Machine-learning estimates, not calculations

Crystal; Space group; System; Method; Remark; Result
4H-carborundum; -; Ag dopant on a Si site next to a F dopant on a C site (AgSi–FC); ML-DFT-HSE06; shallow levels aren't counted; double acceptor level (-/2-) above Ev 2.36 eV
hafnium dioxide; No. 29; Nb dopant on a Hf site next to an interstitial Fe atom (Nb_Hf–Fe_i); ML-DFT-HSE06; -; binding energy of the complex (positive = bound) for Nb_Hf′′′ + Fe_i′′ -> (Nb_Hf–Fe_i)′′′′′ 0.35 eV
monoclinic ZrO2; P21/c; Zn on Zr's site next to interstitial Cl; ML-DFT-HSE06; -; binding energy of the complex (positive = bound) for EF at midgap 1.16 eV
α-gallium mononitride; -; Ga vacancy next to a native N interstitial (V_Ga–N_i); estimated DFT-HSE06; -; binding energy of the complex (positive = bound) for neutral pair from neutral constituents 4.8 eV
diamond cubic elemental silicon; No. 227; Sb at a substitutional site next to an interstitial Cu atom (Sb_Si–Cu_i); surrogate DFT-HSE06; -; binding energy of the complex (positive = bound) for Sb_Si^{•} + Cu_i^{×} + e⁻ -> (Sb_Si–Cu_i)^{×} 0.25 eV
wurtzite zinc monoxide; No. 186; N dopant on an O site next to an interstitial F atom (N_O–F_i); ML-DFT-HSE06; shallow levels aren't counted; transition level (4+/2+) above Ev 0.42 eV
alpha-aluminium oxide; -; W dopant on an Al site next to an interstitial Mn atom (W_Al–Mn_i); ML-predicted DFT-HSE06; shallow levels aren't counted; acceptor level (0/-) above Ev 6.38 eV
beta-Ga2O3; C2/m; B on Ga's site next to Li on Ga's site; estimated DFT-HSE06; shallow levels aren't counted; double donor level (2+/+) above Ev 0.55 eV